None of the values below was calculated or measured; each is a machine-learned estimate of what the named method would yield. Some random noise has been added.

Note that the estimated r2SCAN+rVV10 relaxed separation energy per unit area for the Sb(0001)-on-ZnO(10-10) interface carrying boron at a dose of 1.3e15 cm^-2 (remark: this method failed a lab check: a work of adhesion's change between two substrates) is 1.26 J/m^2.
Turning to zinc at a site normally held by Si at the SiGe(001) face beneath a layer of a-Al0.9Mg0.1O1.45 (remark: an idealized interface; a learned potential made the glass), the estimated r²SCAN interface segregation energy (lowest-energy interface site minus semiconductor bulk site) amounts to -0.2 eV.
This section concerns the Ge_Si substitutional defect at the interface of Ni5Ga3 on Si(111) (remark: an idealized interface), whose segregation energy in estimated r²SCAN is 0.6 eV.
Estimated HSE06 pair binding energy for neutral pair from neutral constituents (isolated defects minus complex) for La on Si's site next to interstitial Ni in Si2N2O (Cmc21): 6.1 eV.
Estimated r2SCAN+rVV10 puts the relaxed separation energy per unit area for the Zn(0001)-on-LiGaO2(100) interface carrying 4.2e14 carbon atoms per square centimetre (remark: this method failed a lab check: a work of adhesion's change between two substrates) at 1.1 J/m^2.
Our estimated r²SCAN estimate of the segregation energy for niobium at an interstitial site sitting between the HfGe (FeB type) film and the SiGe(001) surface (remark: an idealized interface) is about -2.70 eV.
The binding energy of the complex (neutral pair from neutral constituents, positive if bound) for the manganese–zirconium complex (Mn$_{Si}$–Zr$_{Si}$) in Si, according to estimated HSE06, is 1.7 eV.
For reference, the estimated HSE06 E_bind for neutral defects (energy released on pairing) for a nearest-neighbor Mo(i)–Te(O) pair in anatase TiO2 (#141) is 0.8 eV.
